Surrogate-model predictions

crystal & functional & work per unit area to separate the interface into two free surfaces [J m-2] \\
\hline
BaTe(100) (Fm3̄m)/BN(110) (F4̄3m) junction & surrogate r²SCAN+rVV10 & 0.46 \\
Gd₂BiO₂(103) (I4/mmm)/NdCd(110) (Pm3̄m) junction & surrogate r²SCAN+rVV10 & 1.53 \\
TmAu(111) (Pm3̄m)/Hf(101̄1) (P6₃/mmc) junction & surrogate r²SCAN+rVV10 & 2.99 \\
Fm-3m GdSb(100) on C2/m Ni3Sn4(001) & surrogate r²SCAN+rVV10 & 1.48 \\
AlB₂(0001) (P6/mmm)/Fe₂B(001) (I4/mcm) junction & surrogate r²SCAN+rVV10 & 4.46 \\
CuPN₂(100) (I4̄2d)/BaTe₃(100) (P4̄2₁m) junction & surrogate r²SCAN+rVV10 & 1.11 \\
Mo₂GaC(0001) (P6₃/mmc)/NiSb(101̄0) (P6₃/mmc) junction & surrogate r²SCAN+rVV10 & 2.97 \\
R-3c NdAlO3(0001) on P-6m2 InSe(0001) & surrogate r²SCAN+rVV10 & 0.35 \\